We used a machine-learned model to estimate what the named method would give for every value below; these are not calculations or measurements. Some random noise has been added.

What does estimated HSE06 give for the binding energy (positive if they attract) (between neutral defects) of the (Bi_Zn + Au_Zn) complex in zinc-blende ZnS (F-43m, cubic)? 3.5 eV.
Based on estimated HSE06, the incremental binding energy (separate cluster and interstitial minus the combined complex, all neutral) for the complex formed when an extra Cr atom between lattice sites joins a single N3V defect in diamond-cubic Ge (Fd-3m) is estimated at 3.4 eV.
The entry for the TiN/Ge(100) interface with F at an interstitial site (remark: an idealized interface) records the estimated r²SCAN dopant segregation energy (best interface site relative to the semiconductor interior, negative if the interface is preferred) as -2.67 eV.
If estimated r²SCAN is used for a layer of Al(001) on a substrate of rock salt-structured HfC(110) with 4.4 atoms/nm² of N sandwiched between them (remark: not checked against measurements), the resulting separation energy per unit area (after relaxation, impurity kept on the side that minimizes the energy) is 2.72 J/m².
The predicted work of adhesion (energy per area to part the interface into relaxed surfaces, leaving the impurity where the energy is lower) for α-MoB-structured MoB(112) coated with Fe(110), with C at 6.9 atoms per nm² at the boundary (remark: not checked against measurements), using estimated r²SCAN, is 3.71 J/m².
Result for a pair made of Nb at an interstitial site and W at an interstitial site in hafnon (HfSiO4), estimated HSE06 level, association energy (> 0 is attractive) for neutral defects: 1.75 eV.
Evaluating the bulk-to-interface segregation energy for the NbB2/Si(110) interface with Mn at an interstitial site (remark: an idealized interface) with estimated r²SCAN gives -2.3 eV.
The estimated HSE06 prediction for the sequential binding energy (energy with which the preformed neutral cluster holds one further neutral interstitial) of the complex formed when the Hf_i defect joins a monovacancy with one Ga substituted in its first shell in Ge is 2.8 eV.
The best-site segregation energy (interface minus semiconductor interior) for the BaSi/Ge(111) interface with an extra Cl atom between lattice sites (remark: an idealized interface), according to estimated r²SCAN, is -5.01 eV.
Estimated r2SCAN+rVV10 | a film of Rh(111) on Sr-terminated orthorhombic perovskite-structured SrHfO3(101) with Cr at an areal density of 3.0 nm^-2 at the interface (remark: this method failed a lab check: a work of adhesion's change between two substrates) | relaxed work of separation (cost per unit area of detaching the film, with the impurity on the more favourable face) | 1.96 J/m²
For a defect pair of strontium at the silicon position and ruthenium at the germanium position in zinc-blende SiGe (an ordered alloy), estimated HSE06 gives the binding energy Eb (neutral defects, > 0 is attractive) as 1.55 eV.
The estimated HSE06 number for the binding energy (energy released on pairing) for neutral defects of a hafnium vacancy defect next to an oxygen interstitial in monoclinic hafnia (#14) is 3.6 eV.
This section concerns Na on Ge's site next to W on Ge's site in diamond-cubic Ge (Fd-3m), whose association energy for neutral defects (positive means attraction) in estimated HSE06 is 2.0 eV.
Next is an extra Zn atom between lattice sites at the interface of Si(110) with an overlayer of V3Si (A15) (remark: an idealized interface), where estimated r²SCAN puts the segregation energy (energy change on moving the dopant from inside the semiconductor to its most stable interface site) at about -1.9 eV.
The binding energy (positive if they attract) (between neutral defects) for the Se-Ta pair (Se_Si–Ta_Si) in silicon-I, according to estimated HSE06, is 1.7 eV.
